Task: estimate the ML-r2SCAN+rVV10 result for SrCaMgSi2O7 (space group P2_1, #4).
Answer: electron band mass 0.48 m0